Output of a DFT surrogate.

Crystal  Symmetry  Method  N(EF) [per eV per atom]
monoclinic SrMg₂Cu₂  C2/m  ML-r²SCAN  0.457